Machine-learning estimates, not calculations

We ran ML-estimated r2SCAN+rVV10 on rhombohedral PdCoO2(0001) on a hexagonal TaSi2(0001) substrate and found that its interfacial work of separation is 5.75 J m⁻².

When tetragonal Ta2Ni(101) on an orthorhombic AlGaN2(010) [wurtzite (10-10)] substrate is calculated with ML-estimated r2SCAN+rVV10 (remark: this method failed a lab check: work of separation), the interfacial work of separation is 3.15 J m⁻².

When P63/mmc Re(0001) on P63/mmc Mg(10-11) is calculated with ML-estimated r2SCAN+rVV10, the interfacial work of separation is 2.95 J m⁻².

When tetragonal MoB(001) on a cubic Mo3Si(100) substrate is calculated with ML-estimated r2SCAN+rVV10, the interfacial work of separation is 4.53 J m⁻².

We ran ML-estimated r2SCAN+rVV10 on P63/mmc Co(0001) on Pm-3m TbMg(100) and found that its interfacial work of separation is 3.29 J m⁻².

When SiO2(110) (I-42d) on a rhombohedral RbTmO2(10-14) substrate is calculated with ML-estimated r2SCAN+rVV10, the interfacial work of separation is 1.62 J m⁻².

We ran ML-estimated r2SCAN+rVV10 on I-42d SiO2(110) on R-3 ZnTiO3(10-14) and found that its interfacial work of separation is 2.01 J m⁻².

When tetragonal Sn(101) on a rhombohedral CaCO3(0001) substrate is calculated with ML-estimated r2SCAN+rVV10 (remark: this method failed a lab check: work of separation), the interfacial work of separation is 0.36 J m⁻².

When cubic YPt2(111) on a tetragonal ZrO2(100) substrate is calculated with ML-estimated r2SCAN+rVV10 (remark: this method failed a lab check: work of separation), the interfacial work of separation is 2.1 J m⁻².

We ran ML-estimated r2SCAN+rVV10 on cubic Rh2P(110) on a hexagonal SrAgP(10-10) substrate (remark: this method failed a lab check: work of separation) and found that its interfacial work of separation is 1.55 J m⁻².

When cubic ScNiSb(110) on a cubic ZnS(110) substrate is calculated with ML-estimated r2SCAN+rVV10, the interfacial work of separation is 1.1 J m⁻².

When P-3m1 Sc2C(10-10) on Fm-3m NaCl(100) is calculated with ML-estimated r2SCAN+rVV10 (remark: this method failed a lab check: work of separation), the interfacial work of separation is 0.53 J m⁻².

We ran ML-estimated r2SCAN+rVV10 on hexagonal Co(10-11) on a cubic Ag(111) substrate and found that its interfacial work of separation is 2.61 J m⁻².

When orthorhombic YGe3(021) on a rhombohedral CaPdF6(11-20) substrate is calculated with ML-estimated r2SCAN+rVV10 (remark: this method failed a lab check: work of separation), the interfacial work of separation is 2.81 J m⁻².

When cubic PtSn2(110) on a cubic V3Si(100) substrate is calculated with ML-estimated r2SCAN+rVV10, the interfacial work of separation is 2.5 J m⁻².

When cubic Ir(110) on a cubic GaN(110) substrate is calculated with ML-estimated r2SCAN+rVV10 (remark: this method failed a lab check: work of separation), the interfacial work of separation is 2.94 J m⁻².